Approximate values from a learned model for real and hypothetical materials (not calculations):

[ML-r2SCAN meta-GGA] Ca-Y-Ba compound Ca3YBa4 (No. 139): elastic stiffness constant C66 = 7 GPa